These calculated values have been blurred a little, so none is exact.

Note that the approximate DFT (r2SCAN) energy change on moving the impurity from bulk germanium to the interface for Na in an interfacial interstitial site of the Ge-on-Si0.25Ge0.75(001) heterostructure (at a coverage of 1.59 × 10¹⁴ atoms cm⁻²) (remark: the alloy is an ordered stand-in) is -0.1 eV.
The energy change on moving the impurity from bulk germanium to the interface for Sb in place of Ge or Si at the interface of Ge on Si(111) (1.95×10¹⁴ per cm²), according to approximate DFT (r2SCAN), is -0.27 eV.
For reference, the approximate DFT (r2SCAN) interfacial segregation energy relative to bulk In0.5Ga0.5P for H as an interstitial at the interface of In0.5Al0.5P on In0.5Ga0.5P(001) (1.55×10¹⁴ per cm²) is 0.0 eV.
The approximate hybrid DFT (HSE06) interfacial segregation energy relative to bulk AlAs for Sb replacing As at the interface between AlAs and the GaAs(001) substrate (at a coverage of 1.56 × 10¹⁴ atoms cm⁻²) is about -0.23 eV.
Note on the S-for-As or S-for-P substitution at the heterointerface of In0.5Ga0.5P on (001)-oriented GaAs (at a coverage of 0.78 × 10¹⁴ atoms cm⁻²): interfacial segregation energy relative to bulk In0.5Ga0.5P with approximate DFT (r2SCAN) is about -0.07 eV.
Method: approximate DFT (r2SCAN); property: interfacial segregation energy relative to bulk Si0.75Ge0.25; structure: Al_Ge or Al_Si at the interface between Si and the Si0.75Ge0.25(001) substrate (at a coverage of 1.66 × 10¹⁴ atoms cm⁻²) (remark: the alloy is an ordered stand-in); value: about -0.06 eV.
The approximate hybrid DFT (HSE06) value of the interfacial segregation energy relative to bulk In0.5Ga0.5As for Si in place of Al, Ga or In at the interface of In0.5Al0.5As on In0.5Ga0.5As(001) (1.44×10¹⁴ per cm²) is 0.0 eV.
The short answer is that the approximate hybrid DFT (HSE06) interfacial segregation energy relative to bulk Si0.5Ge0.5 for Br as an interstitial at the interface of Si0.5Ge0.5 on Ge(001) (1.55×10¹⁴ per cm²) (remark: the alloy is an ordered stand-in) is -0.03 eV.
For Tl substituting for Ge or Si at the Si0.5Ge0.5/Si(001) heterointerface (at a coverage of 1.69 × 10¹⁴ atoms cm⁻²) (remark: the alloy is an ordered stand-in), we find the approximate hybrid DFT (HSE06) interfacial segregation energy relative to bulk Si0.5Ge0.5 to be 0.05 eV.
The value we adopt for the approximate hybrid DFT (HSE06) energy change on moving the impurity from bulk silicon to the interface of the Ge/Si(001) heterostructure with an interfacial Ge or Si atom replaced by Ga (at a coverage of 1.69 × 10¹⁴ atoms cm⁻²) is -0.57 eV.
